# Approximate values from a learned model (not first-principles results)

We ran ML-r2SCAN+rVV10 and r2SCAN on MgScInS4 [P-4m2, No. 115] and found that its m_pol (holes) is 1.6 mₑ.
When Cu2HgSiTe3S [P-1, No. 2] is calculated with ML-DFT (r2SCAN), the shear sound velocity is 1.8 km/s.
When CuS2O5 [C2/c, No. 15] is calculated with ML-r2SCAN+rVV10, the estimated change in the smallest direct energy gap per unit volumetric strain is 0.2 eV.
When BaTm2Co2SnS8 [Cccm, No. 66] (at T = 300 K) is calculated with ML-r2SCAN+rVV10, the median mean free path of heat-carrying phonons is 19 nm.
When Sr7BaIr2O12 [R32] is calculated with ML-r2SCAN shifted to the HSE06 gap, the estimated onset energy in excess of the band gap E_g is 0.07 eV.
We ran ML-DFT (r2SCAN) on CsSn2(AsO4)3 [R-3c, No. 167] and found that its conduction-band polaron mass is 0.5 mₑ.
We ran ML-DFT (r2SCAN) on TaV4Ir5 [P4/mmm] and found that its formation energy E_f calculated with spin–orbit coupling (SOC) is -0.6 eV atom⁻¹.
We ran ML-DFT (r2SCAN) on Hf2Sc6TaV3Ge24 [C222, No. 21] and found that its reflectance at 650 nm is 57 %.
When LaPd2As [Cmcm] is calculated with ML-DFT (r2SCAN), the interband contribution to ε_2 at 0.5 eV is 43.
When La2U2Te9 [Pmma, No. 51] is calculated with ML-r2SCAN+rVV10, the interband contribution to ε_2 at 1.25 eV is 11.
We ran ML-hybrid DFT (HSE06) on MnFeCo2As4O12 [P2_1, No. 4] and found that its estimated lowest direct bandgap including spin-orbit interaction is 3.3 eV.
When Ni2CuPd6Al [R-3m, No. 166] is calculated with ML-DFT (r2SCAN), the percentage of solar radiation absorbed by an opaque slab is 33 %.